PbPt(SO4)2 (R-3, no. 148), neutral S monovacancy, sulfur-rich environment; ML-DFT (r2SCAN); ΔE_f: 7.19 eV
TbPt2Zn4 (I4/mmm, no. 139), neutral Zn monovacancy, zinc-rich environment; ML-DFT (r2SCAN); ΔE_f: 0.93 eV
K2BaAl3Si3 (P6_3/mcm, no. 193), neutral Si monovacancy, silicon-rich environment; ML-DFT (r2SCAN); ΔE_f: 1.39 eV
Mn3RhSe6 (R3, no. 146), neutral Se monovacancy, selenium-rich environment; ML-DFT (r2SCAN); ΔE_f: 1.54 eV
ZnBeAlPN4 (P21/c), neutral N vacancy, N-rich; ML-DFT (r2SCAN); ΔE_f: 4.35 eV
Ca2SnTe (I4_1/amd, no. 141), neutral Te monovacancy, tellurium-rich environment; ML-r2SCAN+rVV10; ΔE_f: 4.22 eV
Ca5TiN4F2 (Amm2, no. 38), neutral F monovacancy, fluorine-rich environment; ML-DFT (r2SCAN); ΔE_f: 6.25 eV
Ba2PrRuO6 (C2/m, no. 12), neutral O monovacancy, oxygen-rich environment; ML-r2SCAN+U; ΔE_f: 4.03 eV
Cu2O(NO3)F (Fdd2, no. 43), neutral O monovacancy, oxygen-rich environment; ML-r2SCAN+rVV10; ΔE_f: 1.26 eV
Zr11Si5 (I422), neutral Zr vacancy, Zr-rich; ML-DFT (r2SCAN); ΔE_f: 1.97 eV
Cs3Ba3Ca2Y3MgTe12 (P2/m, no. 10), neutral Te monovacancy, tellurium-rich environment; ML-r2SCAN+rVV10; ΔE_f: 4.03 eV
Zr2Se3S (P3m1, no. 156), neutral Zr monovacancy, zirconium-rich environment; ML-r2SCAN+rVV10; ΔE_f: 7.14 eV